crystal, method, remark, WF_eff [eV]
interface between MoZr and HfSiO₄, ML-DFT-r2SCAN, a learned potential made the glass; this method failed a lab check, 3.9
interface between AlV and HfSiO₄, ML-DFT-r2SCAN, a learned potential made the glass; this method failed a lab check, 4.0
interface between Pd₃Fe and Al₂O₃, ML-DFT-r2SCAN, a learned potential made the glass; this method failed a lab check, 4.9
Fe3Tc on amorphous HfO2 with 2 O/nm² between them, ML-DFT-r2SCAN, a learned potential made the glass; this method failed a lab check, 4.4